Machine-learning estimates, not calculations

tetragonal CoPt(001)/trigonal La₂O₃(0001) interface
functional: ML-r2SCAN+rVV10
remark: this method failed a lab check: work of separation
interface separation energy: 1.6 J/m2

pyrite-type PdAs₂(100)/orthorhombic Rh₂S₃(100) interface
functional: ML-r2SCAN+rVV10
remark: this method failed a lab check: work of separation
interface separation energy: 1.6 J/m2

hexagonal MoN(10-10)/hexagonal LaSeF(10-10) interface
functional: ML-r2SCAN+rVV10
remark: this method failed a lab check: work of separation
interface separation energy: 1.1 J/m2

MAX-phase V₂GaC(0001)/trigonal BaMg₂P₂(10-11) interface
functional: ML-r2SCAN+rVV10
remark: this method failed a lab check: work of separation
interface separation energy: 1.9 J/m2

zircon-type ZrSiO₄(100)/cubic PbS(110) interface
functional: ML-r2SCAN+rVV10
interface separation energy: 0.9 J/m2

tetragonal Hf₅Te₄(110)/trigonal Ni₂In₃(0001) interface
functional: ML-r2SCAN+rVV10
interface separation energy: 1.1 J/m2

tetragonal Mo₅Ge₃(101)/cubic ScPd₃(111) interface
functional: ML-r2SCAN+rVV10
interface separation energy: 3.4 J/m2

film of Pd(111) on B-terminated Ta₂B(001)
functional: ML-r2SCAN+rVV10
remark: this method has passed no lab check, and failed one on pairs that react
work of interfacial separation per unit area: 4.4 J/m2

orthorhombic YSi(111)/rhombohedral Ba₃As₂O₈(01-15) interface
functional: ML-r2SCAN+rVV10
remark: this method failed a lab check: work of separation
interface separation energy: 1.2 J/m2

Fd-3m YNi2(111) on P-6m2 WC(11-20)
functional: ML-r2SCAN+rVV10
interface separation energy: 4 J/m2

AuCu3-type TmIn₃(110)/orthorhombic Au₂O₃(010) interface
functional: ML-r2SCAN+rVV10
remark: this method failed a lab check: work of separation
interface separation energy: 4.1 J/m2

film of Sc(0001) on Ga-terminated Ti₂GaC(0001)
functional: ML-r2SCAN+rVV10
remark: this method has passed no lab check, and failed one on pairs that react
work of interfacial separation per unit area: 3.4 J/m2

tetragonal Zr₅Te₄(110)/cubic LuMg(110) interface
functional: ML-r2SCAN+rVV10
interface separation energy: 1.6 J/m2

P6/mmm TiB2(10-11) on I4/mmm La2BiO2(103)
functional: ML-r2SCAN+rVV10
interface separation energy: 1.5 J/m2

cubic CaSe(100)/zinc-blende ZnTe(110) interface
functional: ML-r2SCAN+rVV10
interface separation energy: 0.4 J/m2

Mn5Si3-type Y₅Si₃(10-10)/anti-ThCr2Si2-type La₂BiO₂(103) interface
functional: ML-r2SCAN+rVV10
interface separation energy: 1.7 J/m2

monoclinic Ni₃Sn₄(001)/rhombohedral LaCuO₃(01-12) interface
functional: ML-r2SCAN+rVV10
interface separation energy: 2.9 J/m2

P42/mnm RuO2(110) on Cmmm Ta5B6(010)
functional: ML-r2SCAN+rVV10
interface separation energy: 3.9 J/m2

rhombohedral Ti₈C₅(0001)/rhombohedral MgPSe₃(0001) interface
functional: ML-r2SCAN+rVV10
remark: this method failed a lab check: work of separation
interface separation energy: 3.6 J/m2

P-3m1 SrMg2N2(0001) on P42/ncm AuI(001)
functional: ML-r2SCAN+rVV10
interface separation energy: 0.3 J/m2

tetragonal Ni₃P(110)/cubic MgPd(110) interface
functional: ML-r2SCAN+rVV10
interface separation energy: 2.5 J/m2

I4/m Nb4N5(001) on I41md TaP(001)
functional: ML-r2SCAN+rVV10
interface separation energy: 3.5 J/m2

orthorhombic SrSn(111)/cubic LaSb(100) interface
functional: ML-r2SCAN+rVV10
interface separation energy: 0.8 J/m2

film of Ir(111) on Si-terminated W₅Si₃(110)
functional: ML-r2SCAN+rVV10
remark: this method has passed no lab check, and failed one on pairs that react
work of interfacial separation per unit area: 4.3 J/m2

film of Co(0001) on W₂C(111)
functional: ML-r2SCAN+rVV10
remark: this method has passed no lab check, and failed one on pairs that react
work of interfacial separation per unit area: 3.9 J/m2

cubic TiIr₃(110)/orthorhombic PbO(100) interface
functional: ML-r2SCAN+rVV10
remark: this method failed a lab check: work of separation
interface separation energy: 1.3 J/m2

P-6m2 ZrTe(10-11) on Pm-3n Nb3Sn(110)
functional: ML-r2SCAN+rVV10
interface separation energy: 3.1 J/m2

trigonal BaMg₂P₂(0001)/trigonal Er₂O₂Se(0001) interface
functional: ML-r2SCAN+rVV10
interface separation energy: 0.9 J/m2

cubic K₂SiF₆(111)/hexagonal AlN(11-20) interface
functional: ML-r2SCAN+rVV10
interface separation energy: 0.4 J/m2

half-Heusler LiZnN(100)/Ruddlesden-Popper Ba₂ZrS₄(001) interface
functional: ML-r2SCAN+rVV10
interface separation energy: 0.8 J/m2

orthorhombic Hf₃AlN(021)/hexagonal SrPd₅(10-10) interface
functional: ML-r2SCAN+rVV10
interface separation energy: 4.9 J/m2

Im-3m Fe(111) on Fddd RuAl2(001)
functional: ML-r2SCAN+rVV10
remark: this method failed a lab check: work of separation
interface separation energy: 3.1 J/m2